monoclinic Al₂MgHfO₆ (P2₁/c); ML-r2SCAN; conduction-band effective mass 1.2 m₀